Machine-learning estimates, not calculations

| Crystal | Case | Theory | Binding energy of the complex formed via Ga_i(+3) + Ga_i(+3) → Ga_i–Ga_i(+6) [eV] |
|---|---|---|---|
| monoclinic Ga2O3 | Ga_i-Ga_i complex | ML-estimated HSE06 | -2.08 |